# Machine-learning estimates for known or invented materials (not calculations)

Compound & Symmetry & System & Theory & Result \\
\hline
Ti$_6$AlSb$_2$ & P-62m, hexagonal & (10-10) facet & ML-RPBE & adsorption energy of Cl by RPBE -2.70 eV \\
Zr$_3$FeZn & Fmmm, orthorhombic & (110) facet & ML-RPBE & adsorption energy of H by RPBE -0.89 eV \\